Estimated by a model fitted to DFT

hexagonal BN, H–Sn defect pair (H_i–Sn_B) by estimated hybrid DFT (HSE06) (remark: shallow levels aren't counted) → (+2/0) transition level below the conduction band 4.24 eV
sinoite (Si2N2O), K–B defect pair (K_i–B_Si) by ML-estimated hybrid DFT (HSE06) (remark: shallow levels aren't counted) → (+1/0) donor level below the conduction band 5.99 eV
c-Si, K–Se defect pair (K_i–Se_Si) by ML-estimated hybrid DFT (HSE06) (remark: shallow levels aren't counted) → (+3/+2) triple donor level below the conduction band 1.13 eV
zinc-blende SiGe, Co–Br defect pair (Co_Si–Br_Si), ordered mixed crystal by surrogate hybrid DFT (HSE06) (remark: shallow levels aren't counted) → (0/−1) acceptor level below the conduction band 0.12 eV
zinc-blende GaAs (space group F-43m, No. 216), Mn–W defect pair (Mn_i–W_Ga) by surrogate hybrid DFT (HSE06) (remark: shallow levels aren't counted) → (+2/+1) double donor level below the conduction band 0.87 eV
wurtzite AlN (space group P63mc), Fe on Al's site next to interstitial Mn by ML-estimated hybrid DFT (HSE06) (remark: shallow levels aren't counted) → (+3/+2) triple donor level below the conduction band 5.1 eV
rutile GeO2, N–La defect pair (N_i–La_Ge) by surrogate hybrid DFT (HSE06) (remark: shallow levels aren't counted) → (+1/0) donor level below the conduction band 2.21 eV
4H-SiC, Pd–O defect pair (Pd_C–O_C) by ML-hybrid DFT (HSE06) (remark: shallow levels aren't counted) → (+1/0) donor level below the conduction band 1.46 eV
wurtzite GaN (space group P63mc, No. 186), Li–H defect pair (Li_i–H_i) by estimated hybrid DFT (HSE06) (remark: shallow levels aren't counted) → (+2/0) transition level below the conduction band 0.99 eV